Estimated by a model fitted to DFT

ML-r²SCAN+rVV10 predicts that cubic Fe4N(100) grown on hexagonal ZrNi3(10-11) has a work of separation per unit area of 5.23 J/m^2.

ML-r²SCAN+rVV10 predicts that tetragonal FePt(001) grown on rhombohedral MgB9N(10-11) (remark: this method failed a lab check: work of separation) has a work of separation per unit area of 3.86 J/m^2.

ML-r²SCAN+rVV10 gives trigonal PtSe2(0001) grown on orthorhombic K2Se3(110) (remark: this method failed a lab check: work of separation) a work of separation per unit area of 0.33 J/m^2.

ML-r²SCAN+rVV10 gives P213 CoSi(111) on P-31m SrSb2O6(11-20) (remark: this method failed a lab check: work of separation) a work of separation per unit area of 2.4 J/m^2.

ML-r²SCAN+rVV10 gives Fm-3m Rh2P(110) on P-43m Cu3VS4(110) (remark: this method failed a lab check: work of separation) a work of separation per unit area of 1.42 J/m^2.

ML-r²SCAN+rVV10 predicts that hexagonal HfB2(10-11) grown on monoclinic Ba2ZnO3(001) (remark: this method failed a lab check: work of separation) has a work of separation per unit area of 1.53 J/m^2.

ML-r²SCAN+rVV10 gives Fm-3m Ir(100) on Cmcm YGe3(021) a work of separation per unit area of 4.4 J/m^2.

ML-r²SCAN+rVV10 gives tetragonal Cs2HgO2(110) grown on cubic GaAs(110) a work of separation per unit area of 0.42 J/m^2.